Calculated results with some random noise added

## Al2O3, 0 state of diffusing He interstitials, θ-phase
approximate HSE06 results
energy barrier for diffusion (excluding formation) (along [0 1 0]): 0.54 eV

## polar orthorhombic HfO2 (Pca21), Ti_Hf-O_i pair
approximate HSE06 results
transition level above valence band (-2/-3): 4.15 eV

## 4H-SiC, Se on Si moving with a neighbouring V_Si carrying total charge -2
approximate r2SCAN results
activation energy for migration (within the (0 0 1) plane): 5.1 eV

## m-ZrO2, Ge on Zr's site next to Nb on Zr's site
approximate HSE06 results
binding energy (attraction positive) for Ge_Zr(0) + Nb_Zr(+1) → Ge_Zr–Nb_Zr(+1): 0.83 eV

## α-quartz SiO2, complex of Ge on the Si sublattice and a single Ge atom replacing Si at nearest-neighbour separation
approximate HSE06 results
remark: Ge_Si–Ge_Si(-2) has rearranged away from the named sites; some electrons of Ge_Si–Ge_Si(-2) may be the host's own; the host may rearrange around Ge_Si–Ge_Si(-2)
thermodynamic charge transition level (0/-2) from the valence band: 7.38 eV